Machine-learning estimates, not calculations

{"formula": "LaRh₂ (111) [Fd-3m]/lead metaantimonate (11-20) [P-31m]", "xc": "ML-r²SCAN+rVV10", "remark": "this method failed a lab check: work of separation", "work of separation [J m⁻²]": 2.68}
{"formula": "LaRh₂ (111) [Fd-3m]/iron palladium (101) [P4/mmm]", "xc": "ML-r²SCAN+rVV10", "work of separation [J m⁻²]": 2.87}
{"formula": "barium selenide (100) [Fm-3m]/zirconia (111) [Fm-3m]", "xc": "ML-r²SCAN+rVV10", "work of separation [J m⁻²]": 0.5}
{"formula": "SrZn₂As₂ (10-11) [P-3m1]/lead sulfide (100) [Fm-3m]", "xc": "ML-r²SCAN+rVV10", "work of separation [J m⁻²]": 0.8}
{"formula": "YGe (001) [Cmcm]/zirconium pentatelluride (010) [Cmcm]", "xc": "ML-r²SCAN+rVV10", "work of separation [J m⁻²]": 0.92}
{"formula": "gold (001) bonded to dimolybdenum nitride (100)", "xc": "ML-r²SCAN+rVV10", "remark": "this method has passed no lab check, and failed one on pairs that react", "work of separation [J m⁻²]": 2.78}
{"formula": "aluminum (001) bonded to yttrium disilicate (110)", "xc": "ML-r²SCAN+rVV10", "remark": "this method failed a lab check: a work of adhesion's change between two substrates", "work of separation [J m⁻²]": 0.92}
{"formula": "gold (001) bonded to zinc gallate (001)", "xc": "ML-r²SCAN+rVV10", "remark": "this method failed a lab check: a work of adhesion's change between two substrates", "work of separation [J m⁻²]": 1.08}
{"formula": "niobium disilicide (10-10) [P6₂22]/scandium diboride (10-11) [P6/mmm]", "xc": "ML-r²SCAN+rVV10", "work of separation [J m⁻²]": 2.81}
{"formula": "calcium (111) [Fm-3m]/potassium (111) [Im-3m]", "xc": "ML-r²SCAN+rVV10", "work of separation [J m⁻²]": 0.49}
{"formula": "copper vanadium selenide (110) [P-43m]/Bi₂TeO₅ (100) [Aem2]", "xc": "ML-r²SCAN+rVV10", "work of separation [J m⁻²]": 0.51}
{"formula": "Sc₃InN (100) [Pm-3m]/Ba₂Nb₅O₉ (001) [P4/mmm]", "xc": "ML-r²SCAN+rVV10", "work of separation [J m⁻²]": 2.03}